Approximate values from a learned model.

| Formula | Method | Density (d) [g/cc] |
|---|---|---|
| glassy Ge31.9La3.7Ti1.5O44N18.9 | an ML model of a learned potential | 4.2 |
| glassy silicon-tellurium-selenium-sulfur (7 at.% Si, 6 at.% Te, 58 at.% Se and 29 at.% S) | an ML model of a learned potential | 3.4 |